Q: What does ML-r2SCAN give for rhombohedral Fe4Sc6SbN2 [No. 146]?
A: The SOC-corrected cohesive energy is 4.9 eV per atom.

Q: What does ML-r2SCAN give for tetragonal AuRhSc2 [No. 123]?
A: The SOC-corrected cohesive energy is 5.2 eV per atom.

Task: estimate the ML-r2SCAN result for hexagonal GeB [No. 187].
Answer: SOC-corrected cohesive energy 4.7 eV per atom

Task: estimate the ML-r2SCAN result for Ba3Pd2Au4 [C2/m].
Answer: SOC-corrected cohesive energy 3.9 eV per atom

Q: What does ML-r²SCAN+rVV10 give for orthorhombic C2H6AlCl3Te [No. 57]?
A: The SOC-corrected cohesive energy is 3.6 eV per atom.

Q: What does ML-r²SCAN+rVV10 give for C32H28BaO14PbS4 [C2/m]?
A: The SOC-corrected cohesive energy is 5.0 eV per atom.

Task: estimate the ML-r²SCAN+rVV10 result for trigonal InTlTe [No. 156].
Answer: SOC-corrected cohesive energy 2.4 eV per atom

Q: What does ML-r2SCAN give for BaMgCu4Ni9Ir6 [R-3m]?
A: The SOC-corrected cohesive energy is 4.8 eV per atom.